A fitted model's guesses for possibly hypothetical materials:

1. sodium tetrabromogallate (NaGaBr4) in P212121: ML-r2SCAN+rVV10 phonon free energy at 100 K 12.3 meV per atom